Estimates, from a fitted model

Each compound, then its ML-estimated enthalpy of formation from the elements [eV/atom]
In4Sn3Se12 -0.51
Sr3Si3W2N10 -1.09
Yb3P3WS14 -1.05
Ni3SbS4 -0.44
SrGeN2 -0.79
Pb2O6 -0.61
CuSiPt -0.44
CaHfBr6 -1.93
K5Ga3F14 -3.08
Nb0.1Zr0.9N0.56 -1.50
Rb2Ti2FeH2O7 -2.30
Ag3As 0.03
Li9Eu2Hf2Nb3O19 -2.97
Lu5Pb3 (P63/mcm) -0.63
SSb -0.27
K2Sn4O9 -1.99
cubic K2TiBr6 (Fm-3m, cubic) -1.69
CuSbS -0.22
Ga1.96Sn0.04O3 -2.25
Dy4Eu2H9La3O17 -2.79
Au3XeF11 -0.95
GdAl2GaPd -0.77
Be7Sn 0.05
Mn17Sn4 -0.05